Properties predicted by machine learning for known or invented materials (not first-principles results)

When Hf13Sc15Ag3TePd6 (Pm) is calculated with ML-DFT-r2SCAN, the bare plasma frequency ωpl is 1.73 eV.